We take the ML-estimated Debye temperature of Sr₂Se₀.₉₆S₀.₀₄O to be 234 K.